# Machine-learning estimates for materials that may not exist

crystal; method; remark; result
ML PtSe2 on a TiC (100) electrode; ML-r²SCAN+rVV10 with HSE06 band edges; this method failed a lab check; electron barrier 0.65 eV
a-In0.48Ga0.34Si0.18O1.59; ML-r²SCAN+rVV10; a learned potential made the glass; density 5.51 g/cm³
amorphous Al11Ni41Ti23W25 alloy; ML-r²SCAN; a learned potential made the glass; density 10.15 g/cm³
orthorhombic BiVO4 (010) covered by NdZn (111); ML-r²SCAN+rVV10 with HSE06 band edges; "this method failed a lab check; 4f levels left out"; electron barrier 0.30 eV